These calculated values have been blurred a little, so none is exact.

For the dopant energy at the interface relative to that in bulk In0.5Al0.5As of N in place of As or P at the interface of In0.5Al0.5As on InP(001) (1.43×10¹⁴ per cm²), approximate r²SCAN yields 0.2 eV.
Estimated dopant energy at the interface relative to that in bulk AlN for AlN on GaN(0001) with Cu incorporated interstitially at the interface (sheet concentration of 2.85×10¹⁴ atoms/cm²) (approximate r²SCAN): -0.50 eV.
In the approximate r²SCAN description of substitutional Sb on Ge or Si sites at the Ge/Si(110) interface (sheet concentration of 1.59×10¹⁴ atoms/cm²), the energy of segregation from the silicon interior to the interface is 0.0 eV.
The energy of segregation from the silicon interior to the interface obtained with approximate HSE for S replacing Ge or Si at the interface between Si0.5Ge0.5 and the Si(110) substrate (sheet concentration of 1.19×10¹⁴ atoms/cm²) (remark: the alloy is an ordered stand-in) is -0.1 eV.
For a system consisting of B_Al or B_Ga at the AlN/GaN(0001) interface (sheet concentration of 0.71×10¹⁴ atoms/cm²), the approximate r²SCAN dopant energy at the interface relative to that in bulk AlN is -0.49 eV.
